Estimates, from a fitted model

For each compound: ML-estimated static permittivity; ML-estimated average volume per atom [Å³]; ML-estimated shear modulus μ [GPa]
Sr2NaScB4O10 = 9.1, 11.84, 40.4
In0.97Al0.03Sb = 16.8, 34.0, 22.3
CuI2 = 7.9, 32.1, 8.8
HfTiFeSO7 = 12.9, 12.93, 43.4
PbSn0.7Ti0.3O3 = 328, 13.44, 52
MgHF3 = 5.2, 10.03, 37.4
Ba2Er0.97Gd0.03TaCe0.018O6.036 = 33.7, 15.01, 86
InLuO3 = 11.9, 13.58, 68
TaCeBiO6 = 50, 13.89, 60
CeBrO = 13.2, 21.3, 30.9
Gd2AlCoO6 = 17.4, 10.63, 105
Sr4YB3O10 = 10.5, 13.62, 40.4
Ti2ZnCoO6 = 21.1, 10.43, 71
YbTiSbO6 = 22.0, 11.86, 81
Ca6Sm5Nb3O21 = 23.5, 13.60, 69
Pr4H11NO10 = 14.2, 10.28, 26.8